Please note that all values here are machine-learned estimates of the indicated method's results, not actual calculations or measurements. Some random noise has been added.

Applied to vanadium at an interstitial site at the junction of In0.9P0.1O1.6 and Si(100) (remark: an idealized interface; a learned potential made the glass), estimated r²SCAN gives the best-site segregation energy (interface minus semiconductor interior) as -3.49 eV.
In the estimated r²SCAN description of PtSn2 on Si(100) with a single tantalum interstitial at the interface (remark: an idealized interface), the bulk-to-interface transfer energy (dopant energy at the best interface site minus that in the semiconductor) is -1.69 eV.
Going by estimated r²SCAN, the segregation energy (minimum dopant energy over interface sites minus its energy within the semiconductor) for a single tin atom replacing Si at the interface that Si(100) forms with YGa2 (relaxed from COD 1523117) (remark: an idealized interface) should be about -0.4 eV.
System: antimony on the Si sublattice placed at the Ti0.8B0.2O1.63N0.18-on-SiGe(100) interface (remark: an idealized interface; a learned potential made the glass); functional: estimated r²SCAN; dopant segregation energy: about -0.65 eV.
Turning to the scandium interstitial at the interface of ZrGe2 on SiGe(110) (remark: an idealized interface), the estimated r²SCAN best-site segregation energy amounts to about -2.1 eV.
Modelling the nitrogen-on-Si substitution at the plane of contact between HfN and Si(100) (remark: an idealized interface) with estimated r²SCAN, one finds that the segregation energy (best interface site versus semiconductor bulk, negative values favour pile-up) is -2.0 eV.
For sulfur occupying one Si site at the Si(111) face beneath a layer of CrGe (remark: an idealized interface), the interface segregation energy (referenced to the dopant inside the semiconductor, negative if the best interface site attracts it) expected from estimated r²SCAN is -2.5 eV.
For reference, the estimated r²SCAN segregation energy (dopant energy at the best interface site minus that inside the semiconductor) for the Mg_Si substitutional defect at the Ni3Ge/SiGe(100) interface (remark: an idealized interface) is -1.7 eV.
The short answer is that the estimated r²SCAN dopant segregation energy for tin at a site normally held by Si located at the SiGe(110)/Mo boundary (remark: an idealized interface) is about -0.2 eV.
In the estimated r²SCAN description of a single oxygen interstitial at the interface of Ge(111) with an overlayer of Pt (remark: an idealized interface), the dopant segregation energy is -0.6 eV.
Method: estimated r²SCAN; property: segregation energy per atom (most stable interface position minus a position inside the semiconductor); structure: a single copper interstitial at an interface site in the Zr3Si2/Ge(110) stack (remark: an idealized interface); value: -1.3 eV.
Estimated minimum segregation energy (interface minus semiconductor interior, at the most favourable site) for one sodium atom in an interstitial position placed at the Tl-on-Si(100) interface (remark: an idealized interface) (estimated r²SCAN): about -2.1 eV.
